Estimates, from a fitted model

# ML-estimated band gap E_g [eV]; ML-estimated shear modulus μ [GPa]; ML-estimated melting point [K]
Li3InAs2 | 1.09, 34.3, 1235
Cu3LaNb3O12 | 2.09, 70, 1643
HfAs2Tl2S16P4 | 2.26, 10.7, 872
Ba2La2Ti2Cu2O11 | 2.00, 73, 1904
KRePb2O6 | 2.76, 14.8, 1021
P4Ag12S13 | 2.41, 9.1, 871
HoAs0.05N0.95 | 1.70, 120, 2940
LiScSe2 | 2.17, 30.9, 1605